compound & symmetry & theory & α$_{dir}$(589 nm) [per μm] \\
\hline
RbLiCu$_2$Cl$_4$ & I222 & ML-r²SCAN+rVV10 shifted to the HSE06 gap & 0.0 \\
Ce$_3$Mn$_2$Sb$_3$O$_7$F$_9$ & C2/c & ML-r²SCAN+U shifted to the HSE06 gap & 0.0 \\
KAsF$_6$ & R$\bar{3}$ & ML-r²SCAN shifted to the HSE06 gap & 0.0 \\
SrSb$_2$O$_4$ & P4$_2$/mbc & ML-r²SCAN shifted to the HSE06 gap & 0.0 \\
Ho3Al2CuSiS10 & P-1 & ML-r²SCAN shifted to the HSE06 gap & 0.0 \\
Ba$_2$MgTe$_3$O$_{12}$ & R$\bar{3}$m & ML-r²SCAN+U shifted to the HSE06 gap & 0.0 \\
CeCl6F2 & P-1 & ML-r²SCAN shifted to the HSE06 gap & 4.2 \\
Rb$_4$Ca$_3$Zr$_6$BeO$_{18}$ & Cc & ML-r²SCAN shifted to the HSE06 gap & 0.0 \\
ScAg2RhF8 & P2/m & ML-r²SCAN shifted to the HSE06 gap & 0.0 \\
Rb$_2$MnS$_2$ & Ibam & ML-r²SCAN+rVV10 shifted to the HSE06 gap & 0.0 \\
CaZr(SO$_4$)$_3$ & R3c & ML-r²SCAN shifted to the HSE06 gap & 0.0 \\
Cd4CuPdF10 & Cmcm & ML-r²SCAN shifted to the HSE06 gap & 0.0 \\
C$_{40}$H$_{24}$Nb$_6$O$_8$Rb$_2$ & P$\bar{1}$ & ML-r²SCAN+rVV10 shifted to the HSE06 gap & 0.0 \\
Tl$_6$Mn$_2$O$_7$ & P$\bar{3}$ & ML-r²SCAN shifted to the HSE06 gap & 2.5 \\
NaBi$_3$O$_4$F$_2$ & Amm2 & ML-r²SCAN shifted to the HSE06 gap & 0.0 \\
Fr$_3$Nb$_3$Cl$_2$O$_6$F$_4$ & Cc & ML-r²SCAN shifted to the HSE06 gap & 0.0 \\